CuAlSi [P21/m] by ML-DFT (r2SCAN) → light transmittance τv of a 10 nm layer 15.2 %
SrNiCu2F8 [P2/m] by ML-r2SCAN+U → C11 109 GPa
tetragonal Ti4CuAu3 [P4mm, no. 99] by ML-DFT (r2SCAN) → mean imaginary part of the interband dielectric function from 800 to 2500 nm 24.8
tetragonal NiRhIrPt [P4mm, no. 99] by ML-DFT (r2SCAN) → universal anisotropic index 0.29
tetragonal CrRuSi2 [P4/mmm, no. 123] by ML-DFT (r2SCAN) → energy of the lowest non-ferromagnetic order relative to the ferromagnetic state -1 meV per magnetic atom
trigonal Nb3Fe3Sn4 [P-3m1, no. 164] by ML-DFT (r2SCAN) → magnetic polarization J 0.002 T
Ag2InAlSe4 [I-4], at 300 K by ML-DFT (r2SCAN) → 4ph percentage of the scattering rate of heat-carrying modes 37.2
tetragonal SnGa2I8 [I422, no. 97] by ML-r2SCAN+U+rVV10 shifted to the HSE06 gap → α_direct at λ = 589 nm 0.0 per μm